Machine-learning estimates, not calculations

formula	theory	remark	ideal work of separation (W_sep) [J/m^2]
trigonal ThCu2P2(10-11) on an aragonite-type LaBO3(100) substrate	estimated r2SCAN+rVV10	-	0.89
orthorhombic IrSi(101) on an orthorhombic InOF(101) substrate	estimated r2SCAN+rVV10	this method failed a lab check: work of separation	1.14
orthorhombic ScGe(010) on an orthorhombic FeAl6(001) substrate	estimated r2SCAN+rVV10	-	1.86
I4/mmm TiAl3(112) on R-3 La4Ti3O12(0001)	estimated r2SCAN+rVV10	this method failed a lab check: work of separation	1.2
Pbcn FeAl3Si2(110) on Pmn21 Te2SO7(010)	estimated r2SCAN+rVV10	this method failed a lab check: work of separation	0.62
marcasite-type CuSe2(101) on a tetragonal YSi2(001) substrate	estimated r2SCAN+rVV10	-	1.77
trigonal CaCd2Sb2(01-11) on a hexagonal BaNiO3(10-10) substrate	estimated r2SCAN+rVV10	-	0.25
B2 YAg(111) on an orthorhombic MgB4(100) substrate	estimated r2SCAN+rVV10	this method failed a lab check: work of separation	2.63